# Values estimated by a neural network for materials that may not exist

Calculations on the sodium scandium vanadium oxide NaScV2O7 (C2) with ML-r2SCAN yield a high-frequency dielectric constant of 3.8.

With ML-r2SCAN, we obtain for ZnCr2Co6Hg3O16 (P-1) a high-frequency dielectric constant of 7.1.

With ML-HSE06, we obtain for the cesium rubidium silver arsenide CsRbAgAs (P2_1/m) a high-frequency dielectric constant of 5.9.

Calculations on C12H14N10O (P-1) with ML-HSE06 yield a high-frequency dielectric constant of 2.9.

Calculations on BaLa2Te4 (I-42d) with ML-HSE06 yield a high-frequency dielectric constant of 9.

Calculations on the potassium calcium zirconium fluoride KCa2ZrF9 (Fm-3m) with ML-r2SCAN yield a clamped-ion permittivity ε_∞ computed with the r2SCAN functional of 2.2.

Calculations on the potassium cadmium gallium oxide KCd2GaO4 (I-42m) with ML-r²SCANh yield a high-frequency dielectric constant of 3.6.

With ML-HSE06, we obtain for the beryllium nickel mercury sulfide BeNi2Hg3S6 (Imma) a high-frequency dielectric constant of 8.

With ML-r2SCAN, we obtain for Rb4H5PtAu (P2_1) a high-frequency dielectric constant of 3.7.

With ML-HSE06, we obtain for Zn3SiO2F6 (C2) a high-frequency dielectric constant of 2.4.

Calculations on Mg2FeSeO6 (P1) with ML-HSE06 yield a high-frequency dielectric constant of 3.7.

With ML-r2SCAN, we obtain for MgCdSn2P4 (I-4) a clamped-ion permittivity ε_∞ computed with the r2SCAN functional of 9.

With ML-HSE06, we obtain for the barium praseodymium indium selenide Ba2PrInSe5 (Cmc2_1) a high-frequency dielectric constant of 6.0.

With ML-r2SCAN, we obtain for YInSi3As2P2O19 (I-4m2) a clamped-ion permittivity ε_∞ computed with the r2SCAN functional of 2.9.

With ML-HSE06, we obtain for YLi(SO4)2 (P2_1/m) a high-frequency dielectric constant of 2.6.

With ML-r2SCAN, we obtain for Ag2B2SeS3 (C2) a clamped-ion permittivity ε_∞ computed with the r2SCAN functional of 7.4.

With ML-HSE06, we obtain for the yttrium chromium oxide Y6CrO12 (R-3) a high-frequency dielectric constant of 5.0.

With ML-r2SCAN, we obtain for ErY2CuO6 (P1) a clamped-ion permittivity ε_∞ computed with the r2SCAN functional of 5.5.

Calculations on the lutetium gold oxide LuAu3O6 (P-3) with ML-HSE06, on the structure from PBE0 yield an ion-clamped dielectric constant from the HSE06 hybrid functional of 5.4.

Calculations on SrZn(CO3)2 (R-3) with ML-r2SCAN yield a high-frequency dielectric constant of 2.9.

Calculations on AgCd2GaS4 (Pm) with ML-r2SCAN yield a clamped-ion permittivity ε_∞ computed with the r2SCAN functional of 6.2.

With ML-r²SCAN and r²SCAN+rVV10, we obtain for tetraindium triselenide (Pnnm) a high-frequency dielectric constant of 13.

With ML-HSE06, we obtain for RbGaAs2O7 (P-1) a high-frequency dielectric constant of 2.8.

Calculations on LaMgSiAsS6 (R3) with ML-r2SCAN yield a clamped-ion permittivity ε_∞ computed with the r2SCAN functional of 5.7.

With ML-r2SCAN, we obtain for Hg3PS4Br (P63mc) a high-frequency dielectric constant of 6.5.

Calculations on Y3AlSe6 (Cmc21) with ML-HSE06 yield a high-frequency dielectric constant of 6.3.

Calculations on Ba4Be3Al2Si4O18 (Cmcm) with ML-r2SCAN yield a clamped-ion permittivity ε_∞ computed with the r2SCAN functional of 2.9.

Calculations on BeInSbSe (R3m) with ML-HSE06 yield a high-frequency dielectric constant of 9.

Calculations on yttrium indate (P6_3cm) with ML-HSE06 yield a high-frequency dielectric constant of 3.8.

With ML-r²SCAN+U, we obtain for the beryllium protactinium oxide BePa3O6 (R-3) a high-frequency dielectric constant of 9.

With ML-r2SCAN, we obtain for Sr2Ca3Si2N6 (Pbam) a clamped-ion permittivity ε_∞ computed with the r2SCAN functional of 4.9.

Calculations on Ba4ScSiBiO3 (P2_1) with ML-r²SCAN and r²SCAN+rVV10 yield a high-frequency dielectric constant of 7.9.